Formula & Symmetry & Case & Theory & Result \\
\hline
a-SiAlMgO$_x$ (Si:Al:Mg = 50:30:20) & - & - & an ML model of a learned potential & density 2.51 g/cm³ \\
La2PbTe & P4/mmm & (210) surface & ML-DFT (r2SCAN) & surface energy 0.65 J/m2 \\